Compound, Symmetry, System, Theory, Remark, Result
ZnGa2O4, Fd-3m, "O migration by the vacancy mechanism, charge: -2, path: the easiest", ML-HSE06 on a learned potential's paths, -, migration barrier 1.23 eV
RhAs2, No. 14, Ge atom occupying an As lattice site, ML-r2SCAN with HSE06 band edges, further charges may be stable, transition level above valence band (0/-1) 0.00 eV
HfPt deposited on a-ZrO2, -, -, ML-r²SCAN, a learned potential made the glass, unrelaxed work of separation 3.83 J/m²
Rb5HfF9, No. 26, -, ML-DD-r2SCANH with spin-orbit coupling, -, predicted band gap 11.00 eV
LiIn3Cu2Te6, No. 2, -, ML-r²SCAN, -, mean lattice thermal conductivity with one isotope of each element at 300 K by the Boltzmann equation in r2SCAN 1.97 W/(m K)
Ba4Ta2O9(0001) covered by Hf(10-10), -, -, ML-r2SCAN+rVV10, this method failed a lab check, work of separation 1.22 J/m²
KTaO3/LaScO3 interface (substrate: GdScO3(001)), -, -, an ML model of a dielectric-dependent hybrid + SOC, this method failed a lab check, electron barrier from the first layer into the second 2.60 eV
LaRu3Si7, No. 167, -, ML-r²SCAN, -, phonon-limited resistivity at 300 K 98 μΩ cm
Te3O, No. 167, "neutral vacancy on the Te sublattice, Te-rich", ML-r²SCAN, -, defect formation energy -0.02 eV
Mn in the Al matrix (T = 850 K), -, -, ML-r²SCAN, -, free energy of segregation to grain boundaries -0.09 eV
MnNi9Zn2, No. 123, -, ML-r²SCAN, -, energy of formation -0.14 eV/atom
a-Ge2Sc2O7 on top of Ge, -, -, ML-r2SCAN with hybrid band edges, a learned potential made the glass; this method failed a lab check, electron barrier 2.03 eV
VF5, No. 194, (11-22) surface, ML-r2SCAN+rVV10, -, surface energy 0.12 J/m2
In0.5Ga0.5As0.4375Sb0.5625/GaSb interface (substrate: In0.6875Al0.3125Sb(001)), -, -, ML-HSE06 + SOC, this method failed a lab check, electron barrier from the first layer into the second 0.38 eV
CdSe, F-43m, F on Se's site, ML-HSE, further charges may be stable, transition level above valence band (+1/0) 1.51 eV
YWN3, No. 11, "H interstitial, in the growth that favours it most", ML-r2SCAN with HSE06 band edges, further charges may be stable, formation energy with Fermi level in mid gap 0.12 eV